| Compound | Symmetry | Theory | Free-carrier plasma frequency [eV] |
|---|---|---|---|
| TaTi3Ca4O12 | Im-3m | ML-r2SCAN+U | 2.12 |
| Y3Au7Si4 | Immm | ML-r²SCAN | 3.39 |
| Ag4Sr5As | P4/mmm | ML-r²SCAN | 3.67 |
| Ta3Fe8In | P3m1 | ML-r²SCAN | 2.12 |